Estimated by a model fitted to DFT

When the +2 state of Ta on interstitial sites in bulk 2H-WS2 is calculated with ML-r2SCAN, the diffusion barrier is 1.69 eV.

We ran ML-HSE06 on Au(i), q = 0 in BN (zinc-blende) and found that its energy barrier for diffusion (excluding formation) is 1.25 eV.

When Cu in interstitial configuration [+2] in orthorhombic YF3 is calculated with ML-predicted r2SCAN, the rate-limiting migration barrier is 1.54 eV.

We ran estimated r2SCAN on Si(i), q = -2 in zinc-blende GaAs and found that its long-range migration barrier is 0.93 eV.